Compound & Method & Remark & Gravimetric density [g/cm³] \\
\hline
a-Si0.55Ta0.45O2.23 & ML-r²SCAN+rVV10 & a learned potential made the glass & 4.64 \\
a-Bi0.78Ta0.22O1.72 & ML-r²SCAN+rVV10 & a learned potential made the glass & 8.49 \\
amorphous Fe67Zr20Si13 oxide & ML-r²SCAN+rVV10 & a learned potential made the glass & 4.79 \\
amorphous Al70Ta30 oxynitride with 24% N & ML-r²SCAN+rVV10 & a learned potential made the glass & 5.40 \\
a-Se-Hf (10 at.% Hf, balance Se) & ML-r²SCAN+rVV10 & a learned potential made the glass & 4.72 \\
amorphous Te51Hf25Zr24 oxide & ML-r²SCAN+rVV10 & a learned potential made the glass & 6.15 \\
amorphous Fe0.77Co0.16B0.07 alloy & ML-r2SCAN & a learned potential made the glass & 7.71 \\
amorphous silicon magnesium oxynitride (Mg/(Si+Mg) = 0.09, N/(N+O) = 0.18) & ML-r²SCAN+rVV10 & a learned potential made the glass & 2.47 \\
a-Te0.55Sb0.29Ag0.16 & ML-r²SCAN+rVV10 & a learned potential made the glass & 6.35 \\
amorphous Hf87La13 oxynitride with 10% N & ML-r²SCAN+rVV10 & a learned potential made the glass & 9.13 \\
a-Zr0.45W0.3N0.25 & ML-r2SCAN & a learned potential made the glass & 10.03 \\
a-Hf0.88Si0.07Al0.05O1.97 & ML-r²SCAN+rVV10 & a learned potential made the glass & 8.79 \\